Machine-learning estimates, not calculations

Compound, Case, Theory, Remark, Ε(+2/+1) − E_V [eV]
θ-Al2O3, one O atom in an interstitial position next to the Sn-on-Al substitution, estimated HSE06, shallow levels aren't counted, 0.39